## Au (001) deposited on Ti-ended Ti2AlC (0001)
ML-r2SCAN+rVV10 results
remark: this method failed a lab check
work of separation: 4.6 J/m2

## Zr (0001) deposited on TaSi2 (10−11)
ML-r2SCAN+rVV10 results
remark: this method failed a lab check
work of separation: 4.0 J/m2

## CuPd (110) deposited on VN (110)
ML-r2SCAN+rVV10 results
remark: this method failed a lab check
work of separation: 3.1 J/m2

## W (110) deposited on LaB6 (111)
ML-r2SCAN+rVV10 results
remark: this method failed a lab check
work of separation: 3.3 J/m2

## Os (0001) deposited on Y2Si2O7 (110)
ML-r2SCAN+rVV10 results
remark: this method failed a lab check
work of separation: 1.2 J/m2

## Ti (0001) deposited on B-ended ZrB2 (0001)
ML-r2SCAN+rVV10 results
remark: this method failed a lab check
work of separation: 6.6 J/m2

## Pb (111) deposited on CoSi2 (111)
ML-r2SCAN+rVV10 results
remark: this method failed a lab check
work of separation: 1.5 J/m2

## Ca (111) deposited on SrMoO4 (001)
ML-r2SCAN+rVV10 results
remark: this method failed a lab check
work of separation: 1.4 J/m2

## Cr (110) deposited on Pb-ended PbTiO3 (100)
ML-r2SCAN+rVV10 results
remark: this method failed a lab check
work of separation: 1.3 J/m2

## Cd (0001) deposited on ThO2 (110)
ML-r2SCAN+rVV10 results
remark: this method failed a lab check
work of separation: 0.8 J/m2

## Rh (111) deposited on B-ended Mo2B (001)
ML-r2SCAN+rVV10 results
remark: this method failed a lab check
work of separation: 5.0 J/m2

## Sc(0001) on ZrO2(111) (baddeleyite structure)
ML-r2SCAN+rVV10 results
remark: this method failed a lab check
work of separation: 2.4 J/m2

## RuAl(110) on Mo-ended MoB2(0001) (rhombohedral MoB2 structure)
ML-r2SCAN+rVV10 results
remark: this method failed a lab check
work of separation: 5.0 J/m2

## NiAl (110) deposited on MgSiN2 (010)
ML-r2SCAN+rVV10 results
remark: this method failed a lab check
work of separation: 1.7 J/m2

## Ga (010) deposited on β-silicon nitride-structured Si3N4 (10−10)
ML-r2SCAN+rVV10 results
remark: this method failed a lab check
work of separation: 2.0 J/m2

## Ga (010) deposited on WO2 (111)
ML-r2SCAN+rVV10 results
remark: this method failed a lab check
work of separation: 1.4 J/m2

## RuAl (110) deposited on Ta2C (0001)
ML-r2SCAN+rVV10 results
remark: this method failed a lab check
work of separation: 5.4 J/m2

## Ir (111) deposited on VB (101)
ML-r2SCAN+rVV10 results
remark: this method failed a lab check
work of separation: 5.0 J/m2

## W(110) on TiSi(110) (FeB structure)
ML-r2SCAN+rVV10 results
remark: this method failed a lab check
work of separation: 4.1 J/m2

## Os(0001) on PdSi(111) (MnP structure)
ML-r2SCAN+rVV10 results
remark: this method failed a lab check
work of separation: 3.8 J/m2

## TiN(001) on TiB(210) (FeB structure)
ML-r2SCAN+rVV10 results
remark: this method failed a lab check
work of separation: 2.3 J/m2

## Cr (110) deposited on MoSi-ended Mo3Si (001)
ML-r2SCAN+rVV10 results
remark: this method failed a lab check
work of separation: 4.1 J/m2

## CuZn (110) deposited on MoSi2 (110)
ML-r2SCAN+rVV10 results
remark: this method failed a lab check
work of separation: 3.0 J/m2

## CuPd (110) deposited on Nb2O5 (100)
ML-r2SCAN+rVV10 results
remark: this method failed a lab check
work of separation: 1.1 J/m2

## Co (0001) deposited on ZrSi (210)
ML-r2SCAN+rVV10 results
remark: this method failed a lab check
work of separation: 3.5 J/m2

## Sb (0001) deposited on LaOBr (001)
ML-r2SCAN+rVV10 results
remark: this method failed a lab check
work of separation: 0.2 J/m2

## Ru (0001) deposited on NaF (001)
ML-r2SCAN+rVV10 results
remark: this method failed a lab check
work of separation: 0.4 J/m2

## Ga (010) deposited on TiB (210)
ML-r2SCAN+rVV10 results
remark: this method failed a lab check
work of separation: 2.8 J/m2

## Pd (111) deposited on diamond-structured C (001)
ML-r2SCAN+rVV10 results
remark: this method failed a lab check
work of separation: 3.6 J/m2

## Bi (0001) deposited on LaAlO3 (10−14)
ML-r2SCAN+rVV10 results
remark: this method failed a lab check
work of separation: 0.4 J/m2

## Sb (0001) deposited on TiSi (001)
ML-r2SCAN+rVV10 results
remark: this method failed a lab check
work of separation: 1.0 J/m2

## Ga (010) deposited on SnO2 (110)
ML-r2SCAN+rVV10 results
remark: this method failed a lab check
work of separation: 1.6 J/m2